Estimated by a model fitted to DFT

Formula & Theory & Remark & Result \\
\hline
Pnnm PtGe$_{2}$(010)/Cmcm ZrGe$_{2}$(021) interface & ML-predicted r2SCAN+rVV10 & - & work of separation per unit area 1.71 J m-2 \\
Im$\bar{3}$m Li(100)/Cmce KO(110) interface & ML-predicted r2SCAN+rVV10 & this method failed a lab check: work of separation & work of separation per unit area 0.72 J m-2 \\
Im$\bar{3}$m V(100)/Fm$\bar{3}$m Pt(100) interface & ML-predicted r2SCAN+rVV10 & - & work of separation per unit area 5.71 J m-2 \\
Fe(110) on CdF2(111) (fluorite structure) & ML-predicted r2SCAN+rVV10 & this method failed a lab check: a work of adhesion's change between two substrates & interface separation energy 1.24 J m-2 \\
Pnma NiSi(111)/Pm$\bar{3}$m PrHg(100) interface & ML-predicted r2SCAN+rVV10 & - & work of separation per unit area 3.19 J m-2 \\
I4/mcm CoSn$_{2}$(110)/F$\bar{4}$3m AlSb(100) interface & ML-predicted r2SCAN+rVV10 & this method failed a lab check: work of separation & work of separation per unit area 1.85 J m-2 \\
Fd$\bar{3}$m MgAl$_{2}$O$_{4}$(110)/Pnma SrZrO$_{3}$(001) interface & ML-predicted r2SCAN+rVV10 & - & work of separation per unit area 2.7 J m-2 \\
P$\bar{3}$m1 SiTe$_{2}$(01$\bar{1}$1)/I4/mmm BaO$_{2}$(001) interface & ML-predicted r2SCAN+rVV10 & this method failed a lab check: work of separation & work of separation per unit area 0.28 J m-2 \\
P4/mmm MnPd(110)/Immm V$_{3}$B$_{4}$(112) interface & ML-predicted r2SCAN+rVV10 & - & work of separation per unit area 3.52 J m-2 \\
Fm-3m ErSb(100) on P63/mmc Mg(10-10) & ML-predicted r2SCAN+rVV10 & - & work of separation per unit area 1.11 J m-2 \\
I4/mmm In(110) on I4/mcm Mo5Ge3(100) & ML-predicted r2SCAN+rVV10 & - & work of separation per unit area 1.78 J m-2 \\
film of Cd(0001) on Si-terminated CoSi(111) & ML-predicted r2SCAN+rVV10 & this method has passed no lab check, and failed one on pairs that react & interface separation energy 1.85 J m-2 \\
P63/mmc Co(0001) on C2221 BaNb2O6(001) & ML-predicted r2SCAN+rVV10 & this method failed a lab check: work of separation & work of separation per unit area 1.55 J m-2 \\
P4/mbm Nb3B2(110) on R-3m Bi(01-12) & ML-predicted r2SCAN+rVV10 & - & work of separation per unit area 2.89 J m-2 \\
Pnnm NiSb$_{2}$(010)/P4mm BaTiO$_{3}$(100) interface & ML-predicted r2SCAN+rVV10 & this method failed a lab check: work of separation & work of separation per unit area 0.68 J m-2 \\
Fm$\bar{3}$m LiI(110)/I4/mmm Na$_{2}$HgO$_{2}$(110) interface & ML-predicted r2SCAN+rVV10 & - & work of separation per unit area 0.42 J m-2 \\
Fm$\bar{3}$m Co$_{2}$FeAl(111)/Fd$\bar{3}$m LuIr$_{2}$(111) interface & ML-predicted r2SCAN+rVV10 & - & work of separation per unit area 4.16 J m-2 \\
P63/mmc PtSn(10-10) on P63/mmc PtSb(10-10) & ML-predicted r2SCAN+rVV10 & - & work of separation per unit area 2.16 J m-2 \\
F$\bar{4}$3m NiMnSb(100)/Pm$\bar{3}$m NbO(100) interface & ML-predicted r2SCAN+rVV10 & - & work of separation per unit area 4.01 J m-2 \\
Fm$\bar{3}$m Ag(100)/Pnna SnWO$_{4}$(010) interface & ML-predicted r2SCAN+rVV10 & this method failed a lab check: work of separation & work of separation per unit area 0.68 J m-2 \\
Fm$\bar{3}$m HoS(100)/R$\bar{3}$m As(0001) interface & ML-predicted r2SCAN+rVV10 & - & work of separation per unit area 0.91 J m-2 \\
P6$_{3}$/mmc Nb$_{2}$GaC(0001)/Fm$\bar{3}$m Ag(111) interface & ML-predicted r2SCAN+rVV10 & - & work of separation per unit area 3.03 J m-2 \\
R$\bar{3}$c NdAlO$_{3}$(0001)/Fd$\bar{3}$m Ge(111) interface & ML-predicted r2SCAN+rVV10 & - & work of separation per unit area 1.02 J m-2 \\
Pm$\bar{3}$m TaIr$_{3}$(110)/P4/mbm V$_{3}$B$_{2}$(100) interface & ML-predicted r2SCAN+rVV10 & - & work of separation per unit area 5.97 J m-2 \\